Approximate values from a learned model for materials that may not exist

ML-HSE06 run on In₆Sn₈S₁₉ [P1] finished: estimated E_g = 1.07 eV
ML-HSE06 run on ZnMo₂O₅ [P2₁/c] finished: estimated E_g = 1.17 eV
ML-HSE06 run on BiCuGe2O6 [C2/c] finished: estimated E_g = 2.69 eV
ML-DD-r²SCANH with spin-orbit coupling run on Li₄In₃RhO₈ [R3̄m] finished: estimated E_g = 4.28 eV
ML-HSE06 run on Cs₂PtCl₄F₂ [I4/mmm] finished: estimated E_g = 3.27 eV
ML-HSE06 run on La₃TcN₄ [Pmn2₁] finished: estimated E_g = 0.37 eV
ML-evGW0 run on Ag2CO3 [C2/c] finished: estimated E_g = 2.90 eV
ML-HSE06 run on CsEuMgTe₃ [Cmcm] finished: estimated E_g = 0.09 eV
ML-GW (G0W0 from r²SCAN) run on Ba2Cu2O3 [C2/m] finished: estimated E_g = 3.23 eV
ML-HSE06 run on LaCrMo₄S₃O₁₁ [I4̄] finished: estimated E_g = 1.47 eV
ML-HSE06 run on Li₁₆MgHg₇Pb₈Se₃₂ [C2/m] finished: estimated E_g = 0.87 eV
ML-HSE06 run on BaNp4O10 [I4/mmm] finished: estimated E_g = 1.02 eV